ML estimates for possibly hypothetical materials (not simulated directly):

formula & symmetry & case & method & remark & result \\
\hline
orthorhombic lithium tungsten oxide LiW2O5 & Cmc2_1, No. 36 & - & ML-r2SCAN+U & without LO-TO splitting & ω_max(Γ) 840 cm^-1 \\
NbS2 contact to 1L BiOBr & - & - & ML-r2SCAN+rVV10 with HSE06 band edges & this method failed a lab check & n-type Schottky barrier height 1.37 eV \\
hexagonal Zr-Sr-In compound Zr6SrIn2 & P-62m, No. 189 & neutral Sr-site vacancy, Sr-rich limit & ML-r²SCAN & - & E_form 1.97 eV \\
amorphous Mg17Nb14Se34S35 & - & - & ML-r2SCAN+rVV10 & a learned potential made the glass & Young's modulus 32.4 GPa \\